| formula | space group | system | method | remark | result |
|---|---|---|---|---|---|
| BiSb3Te6 | Cm, #8 | N incorporated on the Te sublattice (N_Te) | ML-r²SCAN+rVV10 with HSE06 band edges | further charges may be stable | transition level above valence band (0/-1) 0.00 eV |
| α-gadolinium(III) sulfide | - | - | ML-r²SCAN and r²SCAN+rVV10 | - | static dielectric constant 18.6 |